Estimates for ideal, clean interfaces

compound & method & remark & work of separation [J/m²] \\
\hline
Fm-3m TaN(100) on P6/mmm LaCu2(10-11) & ML-estimated r2SCAN+rVV10 & - & 1.95 \\
R-3m As(0001) on C2/c BiVO4(11-1) & ML-estimated r2SCAN+rVV10 & this method failed a lab check: work of separation & 0.32 \\
Pd(001) on Li-ended LiAlO2(101) (γ-LiAlO2 structure) & ML-estimated r2SCAN+rVV10 & this method failed a lab check: a work of adhesion's change between two substrates & 0.85 \\
V$_3$B$_2$(100)/YGe$_3$(001) & ML-estimated r2SCAN+rVV10 & - & 3.22 \\
P63/mmc Mg(0001) on Cmcm LaRh(010) & ML-estimated r2SCAN+rVV10 & - & 1.26 \\
tantalum(100)/calcium(111) & ML-estimated r2SCAN+rVV10 & - & 1.88 \\
Fe$_3$Al$_2$Si$_4$(010)/NbPd$_3$(101) & ML-estimated r2SCAN+rVV10 & - & 4.44 \\
silver(110)/titanium monoxide (20$\bar{1}$) & ML-estimated r2SCAN+rVV10 & - & 1.84 \\
P63/mmc Re(0001) on Fddd TiSi2(111) & ML-estimated r2SCAN+rVV10 & - & 3.98 \\
Gd$_2$BiO$_2$(001)/barium magnesium tungstate (100) & ML-estimated r2SCAN+rVV10 & this method failed a lab check: work of separation & 2.77 \\
yttrium scandate (001)/InGaP$_2$(100) [zincblende (110)] & ML-estimated r2SCAN+rVV10 & - & 1.54 \\
P63/mmc Hf(0001) on I4/mcm Ta2Si(112) & ML-estimated r2SCAN+rVV10 & - & 4.28 \\
P63/mmc Sr(10-10) on Fm-3m Pb(100) & ML-estimated r2SCAN+rVV10 & - & 1.22 \\
platinum manganese (101)/potassium peroxide (111) & ML-estimated r2SCAN+rVV10 & this method failed a lab check: work of separation & 0.54 \\
niobium ditelluride (10$\bar{1}$)/body-centered cubic tungsten(100) & ML-estimated r2SCAN+rVV10 & - & 2.78 \\
P63/mmc Ti2AlC(0001) on P4/mmm K2PdCl4(100) & ML-estimated r2SCAN+rVV10 & this method failed a lab check: work of separation & 2.74 \\
lutetium monosulfide (100)/rubidium iodide (100) & ML-estimated r2SCAN+rVV10 & this method failed a lab check: work of separation & 0.34 \\
tricalcium tungstate (10$\bar{1}$)/indium monosulfide (100) & ML-estimated r2SCAN+rVV10 & - & 0.6 \\
I41/amd Sn(100) on I-42d CdSiAs2(101) & ML-estimated r2SCAN+rVV10 & this method failed a lab check: work of separation & 0.49 \\
Pnma SrY2O4(101) on R-3m MgAl2Se4(0001) & ML-estimated r2SCAN+rVV10 & - & 0.26 \\
monoclinic zirconia(11$\bar{1}$)/boron arsenide (100) & ML-estimated r2SCAN+rVV10 & - & 1.62 \\
aluminum(111)/Co$_2$MnSi(111) & ML-estimated r2SCAN+rVV10 & - & 4.07 \\
BaAu$_2$O$_4$(100)/barium carbonate (001) & ML-estimated r2SCAN+rVV10 & - & 0.73 \\
calcium selenide (100)/AlGaAs$_2$(112) [zincblende (110)] & ML-estimated r2SCAN+rVV10 & - & 0.55 \\
holmium monosulfide (100)/hafnium diselenide (0001) & ML-estimated r2SCAN+rVV10 & this method failed a lab check: work of separation & 0.78 \\
molybdenum(111)/scandium(III) selenide (001) & ML-estimated r2SCAN+rVV10 & this method failed a lab check: work of separation & 1.92 \\
P4/nmm Ta2Se(001) on R-3m AgInO2(01-12) & ML-estimated r2SCAN+rVV10 & this method failed a lab check: work of separation & 0.71 \\
Ti$_3$AlC(111)/indium fluoride (0001) & ML-estimated r2SCAN+rVV10 & this method failed a lab check: work of separation & 3.17 \\
nickel disilicide (111)/beryllium selenide (111)A & ML-estimated r2SCAN+rVV10 & this method failed a lab check: work of separation & 1.05 \\
Be(0001) on Ni2Si(100) (Co2Si structure) & ML-estimated r2SCAN+rVV10 & this method has passed no lab check, and failed one on pairs that react & 3.19 \\
sodium chloride (110)/orthorhombic calcium stannate (001) & ML-estimated r2SCAN+rVV10 & - & 0.98 \\
Fd-3m Bi2Ir2O7(100) on I4/m XeIF7(001) & ML-estimated r2SCAN+rVV10 & this method failed a lab check: work of separation & 0.55 \\